Estimated by a model fitted to DFT

γ′-Cu<sub>3</sub>Al(021) on tetragonal TiAlN<sub>2</sub>(110) [rock salt (100)] by ML-predicted r2SCAN+rVV10 -> work of separation W<sub>sep</sub> 1.61 J/m²
MAX-phase V<sub>2</sub>GaC(0001) on bcc tantalum(110) by ML-predicted r2SCAN+rVV10 -> work of separation W<sub>sep</sub> 5.39 J/m²